# Predictions of a model fitted to DFT (not simulated directly)

AgAl3As2Te2 in P-4m2, F on As's site, in the growth that favours it most; ML-r2SCAN+rVV10 with HSE06 band edges (remark: further charges may be stable); formation energy with Fermi level in mid gap 2.54 eV
Rb₂CsCaBr₅ in Cmc2₁; ML-r2SCAN+rVV10; hole mass 7.0 m_e
Cr₀.₇₈B₀.₂₂ glass (3.013 g/cm3); ML-r2SCAN (remark: a learned potential made the glass); static dielectric constant 15.4
ordered Li₀.₅Na₀.₅F in P6₃/mmc, (10-10) face; ML-r2SCAN; surface energy 0.50 J/m²